Values estimated by a neural network:

ML-r²SCAN+rVV10 run on monoclinic C8H16P2NiS2 (C2/c) finished: energy spacing of the two uppermost valence bands = 0.02 eV
ML-r²SCAN run on orthorhombic Ge4SbPd3Rh5Au2 (Cmmm) finished: position of the lowest plasmon resonance = 17 eV
ML-r²SCAN+rVV10 run on monoclinic C16H14Cl2CuN4S2 (P2_1/c) finished: predicted hydrostatic deformation potential of the gap (dE_g/dlnV) = 0.2 eV
ML-r²SCAN run on tetragonal PaTlCs2F8 (I-4m2) finished: hole DOS effective mass = 7 m_e